# Predictions of a model fitted to DFT for known or invented materials

## monoclinic CsSbV2O8 [P2/c]
ML-r²SCAN results
vib. free energy (100 K): 69.2 meV/atom

## C15 Ni2Sc
ML-r²SCAN results
vib. free energy (100 K): 32.7 meV/atom

## LaPt2B [P6222]
ML-r²SCAN results
vib. free energy (100 K): 30.0 meV/atom

## monoclinic C4H12Ge2S2Mn [C2/c]
ML-r²SCAN+rVV10 results
vib. free energy (100 K): 196.3 meV/atom

## ZnCr2S4 [Pmmn]
ML-r²SCAN results
vib. free energy (100 K): 44.6 meV/atom

## orthorhombic ScMnKS3 [Cmcm]
ML-r²SCAN+rVV10 results
vib. free energy (100 K): 33.0 meV/atom

## tetragonal Mg2Co [P4/mmm]
ML-r²SCAN results
vib. free energy (100 K): 36.4 meV/atom

## monoclinic FeGa2H3O3F6 [Pc]
ML-r²SCAN results
vib. free energy (100 K): 110.7 meV/atom

## orthorhombic CrSbIrPt [Cmcm]
ML-r²SCAN results
vib. free energy (100 K): 20.6 meV/atom

## monoclinic KNO2 [P2_1/c]
ML-r²SCAN results
vib. free energy (100 K): 64.6 meV/atom

## hexagonal W5N6 [P6_3/mcm]
ML-r²SCAN results
vib. free energy (100 K): 75.7 meV/atom

## monoclinic Cu4AgF8 [C2/m]
ML-r²SCAN results
vib. free energy (100 K): 36.3 meV/atom

## monoclinic CdGa2O16P4 [P2_1/c]
ML-r²SCAN+U results
vib. free energy (100 K): 89.7 meV/atom

## tetragonal AuSiNS [I422]
ML-r²SCAN+rVV10 results
vib. free energy (100 K): 63.2 meV/atom

## orthorhombic PrAg2Cl5 [Pnma]
ML-r²SCAN+rVV10 results
vib. free energy (100 K): 16.1 meV/atom

## monoclinic CuDy3TeS7 [P2_1/m]
ML-r²SCAN results
vib. free energy (100 K): 29.5 meV/atom

## orthorhombic LuK3As2 [Ibam]
ML-r²SCAN+rVV10 results
vib. free energy (100 K): 11.6 meV/atom

## beta-V2Mg2O7
ML-r²SCAN+U results
vib. free energy (100 K): 75.4 meV/atom

## rhombohedral GdAgTeS [R3m]
ML-r²SCAN results
vib. free energy (100 K): 13.8 meV/atom

## rhombohedral Sr2MgB2O6 [R-3m]
ML-r²SCAN results
vib. free energy (100 K): 87.5 meV/atom

## tetragonal Al2Sc3 [P4_2/mnm]
ML-r²SCAN results
vib. free energy (100 K): 35.1 meV/atom

## LaMnSbO6 [P42nm]
ML-r²SCAN+U results
vib. free energy (100 K): 66.5 meV/atom

## orthorhombic MgSiO3 [Ima2]
ML-r²SCAN results
vib. free energy (100 K): 91.7 meV/atom

## rhombohedral V4TiO12 [R-3]
ML-r²SCAN+U results
vib. free energy (100 K): 73.0 meV/atom